Surrogate-model predictions

crystal; symmetry; system; method; remark; result
BeO; P63mc; Ge migration by the interstitial mechanism, wurtzite, charge 0; estimated DFT-r2SCAN; -; migration barrier 0.92 eV
diamond cubic Si; Fd-3m; Ag on Si's site next to interstitial N; ML-predicted DFT-HSE06; -; association energy for neutral pair from neutral constituents (> 0 is attractive) 1.45 eV
zircon-type HfSiO4; -; vanadium interstitial defect adjacent to substitutional aluminum on the silicon site; estimated DFT-HSE06; -; association energy for neutral pair from neutral constituents (> 0 is attractive) 5.08 eV
beta-SiC; -; Sc_C-C_Si complex; estimated DFT-HSE06; -; association energy for Fermi energy at mid-gap (> 0 is attractive) 2.47 eV
monoclinic HfO2; P21/c; Ta on Hf's site next to W on Hf's site; surrogate DFT-HSE06; -; association energy for (Ta_Hf–W_Hf)⁰ formed from Ta_Hf⁰ + W_Hf⁰ (> 0 is attractive) 0.11 eV
monoclinic ZrO2; -; In_Zr-Cl_O complex; ML-estimated DFT-HSE06; -; association energy for neutral pair from neutral constituents (> 0 is attractive) 5.14 eV
YF3; No. 62; Zr_i diffusion, orthorhombic, q = +2; surrogate DFT-HSE06; -; migration barrier 1.73 eV
TiO2; No. 141; Sn_i diffusion, anatase, q = 0; ML-predicted DFT-r2SCAN; -; migration barrier 1.02 eV
ZnTe; -; vacancy-mediated iodine diffusion on the tellurium sublattice, q = +1; ML-DFT-r2SCAN; -; migration barrier 2.01 eV
hexagonal BN; -; Re_B-Nb_B complex; ML-DFT-HSE06; -; association energy for Fermi energy at the conduction band edge (> 0 is attractive) 1.43 eV
zircon-type ZrSiO4; -; Cl_i-C_O complex; ML-estimated DFT-HSE06; shallow levels aren't counted; acceptor ionization energy (0/-) 3.64 eV
ZnO; -; Mo_i diffusion, q = +2; surrogate DFT-HSE06; -; migration barrier 1.12 eV
GaP; -; Ni_i-Lu_Ga complex; ML-predicted DFT-HSE06; shallow levels aren't counted; trap level Et − Ev (2+/+) 0.06 eV
InGaZnO4; No. 10; Cr_i-Hf_In complex, modeled as an ordered alloy; ML-DFT-HSE06; -; association energy for (Hf_In–Cr_i)²⁺ formed from Hf_In⁺ + Cr_i⁺ (> 0 is attractive) -0.24 eV
GaN; -; N_i-Nb_Ga complex; estimated DFT-HSE06; -; association energy for (Nb_Ga–N_i)⁻ formed from Nb_Ga⁰ + N_i⁻ (> 0 is attractive) 1.52 eV
zinc-blende AlAs; F-43m; In on Al's site next to interstitial K; estimated DFT-HSE06; -; association energy for (In_Al–K_i)⁺ formed from In_Al⁰ + K_i⁺ (> 0 is attractive) 0.11 eV